Estimates for ideal, clean interfaces

## P-3m1 Ni2In3(10-10)/P63/mcm pentatitanium trisilicide (10-10)
ML-r2SCAN+rVV10 results
work of separation (WoS): 3.42 J/m^2

## Pnma molybdenum digermanide (101)/R3m Sb2TeSe2(0001)
ML-r2SCAN+rVV10 results
remark: this method failed a lab check: work of separation
work of separation (WoS): 0.84 J/m^2

## Im-3m tungsten(110)/F-43m aluminum antimonide (110)
ML-r2SCAN+rVV10 results
remark: this method failed a lab check: work of separation
work of separation (WoS): 2.62 J/m^2

## I41/amd yttrium disilicide (101)/Fm-3m gold(110)
ML-r2SCAN+rVV10 results
work of separation (WoS): 2.79 J/m^2

## Cmcm CaAg(010)/I4/mmm Sr3Ti2O7(001)
ML-r2SCAN+rVV10 results
remark: this method failed a lab check: work of separation
work of separation (WoS): 1.11 J/m^2

## Fm-3m titanium nitride (100)/Pnma titanium monoboride (101)
ML-r2SCAN+rVV10 results
work of separation (WoS): 3.06 J/m^2

## Fd-3m ZrW2(110)/Pm-3m NbIr3(100)
ML-r2SCAN+rVV10 results
work of separation (WoS): 5.55 J/m^2

## F-43m cadmium sulfide (110)/Fd-3m lutetium titanate (110)
ML-r2SCAN+rVV10 results
work of separation (WoS): 0.5 J/m^2

## Pm-3n niobium-tin(110)/R-3m RbHoSe2(10-14)
ML-r2SCAN+rVV10 results
remark: this method failed a lab check: work of separation
work of separation (WoS): 1.4 J/m^2

## Fm-3m cobalt(100)/Fd-3m YNi2(100)
ML-r2SCAN+rVV10 results
work of separation (WoS): 4.06 J/m^2

## R-3m B13C2(0001) on P6/mmm SrPd5(0001)
ML-r2SCAN+rVV10 results
work of separation (WoS): 4.48 J/m^2

## Cmc21 MoP2(111) on Pm-3m TlBr(110)
ML-r2SCAN+rVV10 results
remark: this method failed a lab check: work of separation
work of separation (WoS): 0.6 J/m^2

## Fm-3m palladium(111)/Fm-3m iridium(110)
ML-r2SCAN+rVV10 results
work of separation (WoS): 4.41 J/m^2

## P-42m AgIn5Se8(001)/P4/nmm Ba2OTe(001)
ML-r2SCAN+rVV10 results
work of separation (WoS): 0.5 J/m^2

## Pm-3m ScPt(110)/R-3c nickel carbide (10-14)
ML-r2SCAN+rVV10 results
work of separation (WoS): 3.68 J/m^2

## I4/mmm titanium trialuminide (001)/Pm-3m Sc3InN(100)
ML-r2SCAN+rVV10 results
work of separation (WoS): 2.74 J/m^2

## P63/mmc ruthenium(0001)/I-42d CuBS2(103)
ML-r2SCAN+rVV10 results
remark: this method failed a lab check: work of separation
work of separation (WoS): 2 J/m^2

## Pm-3m YAg(110)/Fm-3m actinium(111)
ML-r2SCAN+rVV10 results
work of separation (WoS): 1.75 J/m^2

## Pnma chrome carbide (101)/P42/mnm chromium dioxide (100)
ML-r2SCAN+rVV10 results
work of separation (WoS): 3.41 J/m^2

## C2/m NbAs2(20-1) on Pnma BaI2(101)
ML-r2SCAN+rVV10 results
remark: this method failed a lab check: work of separation
work of separation (WoS): 0.55 J/m^2

## R-3m strontium orthovanadate (01-12)/Pnma lanthanum chromite (100)
ML-r2SCAN+rVV10 results
work of separation (WoS): 1.63 J/m^2

## P63/mmc technetium(0001)/Cmcm scandium digermanide (010)
ML-r2SCAN+rVV10 results
work of separation (WoS): 3.87 J/m^2

## P63/mmc dihafnium sulfide (0001)/P6/mmm yttrium disilicide (10-10)
ML-r2SCAN+rVV10 results
work of separation (WoS): 3.63 J/m^2

## P213 PdGa(110)/I23 Bi12GeO20(110)
ML-r2SCAN+rVV10 results
remark: this method failed a lab check: work of separation
work of separation (WoS): 1.14 J/m^2

## Cmcm Hf3AlN(001)/R-3m bismuth telluride (0001)
ML-r2SCAN+rVV10 results
remark: this method failed a lab check: work of separation
work of separation (WoS): 1.91 J/m^2

## P63/mmc Nb2AlC(0001)/Pnma sodium magnesium fluoride (010)
ML-r2SCAN+rVV10 results
remark: this method failed a lab check: work of separation
work of separation (WoS): 0.97 J/m^2

## Fm-3m Li3Sb(110) on I4/mmm Ba2PbO4(110)
ML-r2SCAN+rVV10 results
work of separation (WoS): 1.68 J/m^2

## R-3m PtCoO2(01-12) on C2/m AlNbO4(001)
ML-r2SCAN+rVV10 results
remark: this method failed a lab check: work of separation
work of separation (WoS): 1.19 J/m^2

## P63/mmc CaIn2P2(10-10)/Pnnm indium monosulfide (010)
ML-r2SCAN+rVV10 results
work of separation (WoS): 0.65 J/m^2

## Pnma iridium monosilicide (011)/P63/m Nb3Te4(10-10)
ML-r2SCAN+rVV10 results
work of separation (WoS): 1.76 J/m^2

## P4/mbm Nb3Si2(110)/Fm-3m aluminum(100)
ML-r2SCAN+rVV10 results
work of separation (WoS): 3.28 J/m^2

## P63/mmc scandium monotelluride (10-11)/P-6m2 tungsten mononitride (10-10)
ML-r2SCAN+rVV10 results
work of separation (WoS): 1.93 J/m^2